ML-r²SCAN predicts that I in Cu at 400 K has a GB segregation free energy of -1.32 eV.
ML-r²SCAN predicts that S dissolved in Co (hcp) at 450 K has a GB segregation free energy of -0.99 eV.